Machine-learning estimates, not calculations

beta-Ga2O3 [C2/m], Hf on Ga's site next to interstitial N; estimated HSE06; binding energy (positive if they attract) (between neutral defects) 2.31 eV
monoclinic HfO2, F_i-Ni_i complex; ML-estimated HSE06; binding energy evaluated at the host's own trapped hole's level -0.55 eV
CaF2 [Fm-3m], interstitial Ga carrying total charge +3, fluorite-type; ML-predicted r2SCAN; energy barrier for diffusion (excluding formation) 1.92 eV
2H-MoS2, complex of Ag at a site normally held by Mo and Re on the Mo sublattice at nearest-neighbour separation; ML-HSE06; association energy for Ag_Mo(-2) + Re_Mo(0) → Ag_Mo–Re_Mo(-2) 0.99 eV
wurtzite AlN, complex of a single Fe atom replacing Al and a single O interstitial at nearest-neighbour separation; ML-HSE06; energy released by the reaction Fe_Al(0) + O_i(-2) → Fe_Al–O_i(-2) 0.65 eV
silicon, Co interstitial next to a Mn_i interstitial; ML-HSE06; defect-pair binding energy for Co_i(0) + Mn_i(0) → Co_i–Mn_i(0) 0.75 eV
4H-SiC [P63mc], B on C's site next to interstitial N; ML-estimated HSE06 (remark: shallow levels aren't counted); thermodynamic charge transition level (0/-1) from the valence band 2.34 eV
GaN, interstitial Cr atoms carrying total charge +4, wurtzite; surrogate HSE06; migration barrier 1.89 eV
wurtzite ZnO [P63mc], iron atom occupying a zinc site next to nitrogen at an oxygen site; estimated HSE06 (remark: shallow levels aren't counted); energy of the +1/0 transition above the valence band top 1.07 eV
bulk hexagonal BN, W-on-B substitution in the first coordination shell of Y at a site normally held by B; estimated HSE06 (remark: shallow levels aren't counted); energy of the +2/+1 transition above the valence band top 1.76 eV
alpha-Al2O3 [R-3c], Be occupying one Al site immediately neighbouring a single Zn atom replacing Al; estimated HSE06 (remark: shallow levels aren't counted); transition level above valence band (+2/+1) 0.19 eV
beta-Si3N4 [P63/m], Al on Si's site next to Y on Si's site; estimated HSE06 (remark: shallow levels aren't counted); 0/-1 level relative to the VBM 0.86 eV
rock-salt MgO, N interstitial, q = -3; ML-estimated r2SCAN; hopping barrier for long-range diffusion 2.11 eV
rutile SnO2 [P42/mnm], H_i interstitial beside a Be_i interstitial; ML-HSE06; binding energy (Fermi level at the conduction band's bottom) -0.26 eV
2H-WSe2, first-neighbour pair formed by La on the W sublattice and Sr at a site normally held by W; ML-HSE06; binding energy (positive if they attract) (between neutral defects) 1.5 eV
zinc-blende InP, one Mo atom in place of a host In atom and a single W atom replacing In side by side; ML-predicted HSE06; binding energy (attraction positive) for Mo_In(0) + W_In(+1) → Mo_In–W_In(+1) 0.42 eV